Q: What does ML-r2SCAN+rVV10 give for Ir (001)/CaO (110) (rock salt type) (remark: this method failed a lab check)?
A: The W_sep is 2.2 J m⁻².

Q: What does ML-RPBE give for Pd9Be4 (100) in P21/c?
A: The H adsorption energy (RPBE) is -0.2 eV.

Task: estimate the ML-HSE06 + spin-orbit coupling result for Zn0.0625Cd0.9375Te/Cd0.125Mg0.875Te on Zn0.125Cd0.875Te(001) (remark: this method failed a lab check).
Answer: valence band step from Cd0.125Mg0.875Te to Zn0.0625Cd0.9375Te 0.6 eV

Task: estimate the ML-r2SCAN+rVV10 result for Dy(BrO3)3·2H2O in P-1.
Answer: effective mass of electrons 3 m0

Task: estimate the ML-DFT-r2SCAN result for Pt and Re on each other's sites in RePt3 in R-3m (charge: 0).
Answer: ΔE for site exchange of a nearby atom pair 0.4 eV

Q: What does ML-DFT-HSE06 give for N on the O site (N(O)) in ZnO (zinc monoxide) in F-43m (remark: further charges may be stable)?
A: The transition level ε(0/1-) measured from the VBM is 1.5 eV.

Q: What does ML-DFT-HSE06 give for LaBiO2 in Cmcm?
A: The predicted band gap is 0.0 eV.

Q: What does ML-DFT-r2SCAN give for RhZn3As3 (011) in P21/m?
A: The surface energy per unit area is 0.5 J m⁻².

Q: What does ML-HSE06 + spin-orbit coupling give for the interface of In0.375Al0.4375Ga0.1875As with InAlP (In content 93.75%), coherently strained to (110)-oriented AlAs0.1875Sb0.8125 (remark: this method failed a lab check)?
A: The valence band step from In0.9375Al0.0625P to In0.375Al0.4375Ga0.1875As is 0.2 eV.

Q: What does ML-r2SCAN+rVV10 give for BaAu8Ga14 in I-42m?
A: The predicted band gap is 0.0 eV.

Q: What does ML-r2SCAN+rVV10 with HSE06 band edges give for F-43m CuI(110) on Fm-3m CaF2(111)?
A: The valence band step from CaF2 to CuI is 4.7 eV.

Task: estimate the ML model of a learned potential result for a-Ge-S-Te-Si-Ga (26 at.% S, 17 at.% Te, 14 at.% Si and 6 at.% Ga, balance Ge).
Answer: density (d) 3.9 g/cm3

Task: estimate the ML-DFT-r2SCAN result for NbAl2N6 in C2/m.
Answer: formation energy from the elements -0.7 eV atom⁻¹

Q: What does ML-r2SCAN+rVV10 give for ScMg3 in Cmcm?
A: The formation energy from the elements is 0.0 eV atom⁻¹.

Task: estimate the ML-r2SCAN+rVV10 result for W (110)/SrO-ended SrTiO3 (001) (cubic perovskite type) (remark: this method failed a lab check).
Answer: W_sep 1.2 J m⁻²

Task: estimate the ML-DFT-r2SCAN result for SrCu2SiSe2S2 in C2.
Answer: shear elastic modulus 19 GPa

Task: estimate the ML-DFT-HSE06 result for TiO(TeO4) in C2/c.
Answer: high-frequency dielectric constant 4.4

Task: estimate the ML-r2SCAN with HSE06's shift result for amorphous La56Hf34Nb10 oxide (remark: a learned potential made the glass; this method failed a lab check).
Answer: predicted Tauc bandgap Eg 4.8 eV

Task: estimate the ML-r2SCAN+rVV10 with HSE06 band edges result for a hexagonal Sr (10-11)/monoclinic As2Te3 (001) Schottky contact (remark: this method failed a lab check).
Answer: n-type SBH 0.0 eV

Q: What does ML-DFT-r2SCAN give for GaRu on an a-Al2O3 substrate (remark: a learned potential made the glass)?
A: The unrelaxed work of separation is 0.8 J m⁻².

Q: What does ML-r2SCAN+rVV10 give for Cs2NaBrI4 in P2/m?
A: The hole eff. mass is 2.0 m0.

Task: estimate the ML-DFT-r2SCAN result for CsRb3Na4Zr6Si2O20 in P21/c (at 300 K).
Answer: lattice thermal conductivity κ_pure of isotopically pure material 1.6 W/m-K

Task: estimate the ML-DFT-r2SCAN result for the (10-1) surface of KNa2CuAgAuAs2 in P-1.
Answer: surface energy per unit area 0.4 J m⁻²

Q: What does ML-r2SCAN+U give for V5P2RuO14 in I4/m (at 300 K)?
A: The lattice thermal conductivity κ_pure of isotopically pure material is 11 W/m-K.

Task: estimate the ML-DFT-r2SCAN result for ordered Zr0.75Ti0.25O2 in P-43m.
Answer: average lattice thermal conductivity κL at 300 K without isotope scattering (Boltzmann transport equation, r2SCAN) 5 W/m-K

Q: What does ML-r2SCAN with hybrid band edges give for amorphous B0.6Ge0.4O1.7 on 4H-SiC (remark: a learned potential made the glass; this method failed a lab check)?
A: The electron injection barrier is 1.9 eV.

Q: What does ML-r2SCAN+rVV10 give for AsSiTe3 in bilayer form (remark: this method failed a lab check)?
A: The work of separation W_sep is 0.30 J m⁻².

Task: estimate the ML-DFT-r2SCAN result for a neutral In vacancy in BaCoIn2 in Cmcm (In-rich).
Answer: defect formation enthalpy ΔHf 1.4 eV

Q: What does ML-r2SCAN with hybrid band edges give for a Ge7Sn channel with an a-Ti0.7Zr0.3O2 dielectric (remark: a learned potential made the glass; this method failed a lab check)?
A: The electron injection barrier is 1.7 eV.

Q: What does ML-r2SCAN+rVV10 give for a dilute Ti solute in Bi (elemental bismuth) in R-3m?
A: The solution energy relative to the elemental solute is 1.4 eV.

Task: estimate the ML-r2SCAN+rVV10 with HSE06 band edges result for C2/m TaSb2(001) on C2/c GdTaO4(010) (remark: this method failed a lab check; 4f levels left out).
Answer: n-type SBH 0.8 eV

Task: estimate the ML-DFT-r2SCAN result for KSnBi (102) in Pnma.
Answer: ionization potential 3.5 eV